# Neural-network predictions

When CuCdAsO<sub>4</sub> [Cmcm, orthorhombic] is calculated with ML-DFT-r2SCAN, the bulk modulus is 115 GPa.
When a film of a-Y<sub>0.8</sub>Al<sub>0.2</sub>O<sub>1.5</sub> on Ge is calculated with ML-r2SCAN with hybrid band edges (remark: a learned potential made the glass; this method failed a lab check), the electron barrier is 2.67 eV.
We ran ML-r2SCANh on IrGeWO6 [Cc] and found that its electronic permittivity is 7.37.
We ran ML-DFT-r2SCAN on Ge<sub>2</sub>WO<sub>5</sub> [P-4b2, tetragonal] (remark: without LO-TO splitting) and found that its highest zone-center phonon frequency is 944 cm⁻¹.